Estimates from a network trained on simulations (not calculations)

## orthorhombic Ag2IrCa (space group Cmcm, no. 63)
ML-r2SCAN results
stiffness coefficient c12: 60 GPa

## BaAlSbO5 (space group Imm2), at 300 K
ML-r2SCAN results
lattice thermal conductivity (kL): 5.2 W/(m·K)

## monoclinic ordered ZnTe0.5Se0.5 (space group Cm, no. 8), Li-for-Zn substitution
ML-DD-RSH-CAM results
remark: further charges may be stable
(0/1−) charge transition level below the CBM: 2.15 eV

## triclinic Ir2Pd2Se5 (space group P1, no. 1)
ML-r²SCAN+rVV10 results
average volume per atom: 19.2 Å^3/atom

## cubic SrCo2Ta (space group Fm-3m, no. 225)
ML-r2SCAN results
stiffness coefficient c12: 52 GPa

## ErY15O24 (space group C2)
ML-r2SCAN results
remark: 4f levels left out
r2SCAN gap without SOC: 4.59 eV

## trigonal CdSc2SrNa2Br12 (space group P-31c, no. 163)
ML-r²SCAN+rVV10 results
DOS effective mass m*_DOS (holes): 8.2 m0

## orthorhombic Ti6ScSiAs3 (space group Pba2, no. 32)
ML-r2SCAN results
reflectance at a wavelength of 550 nm: 47.8 %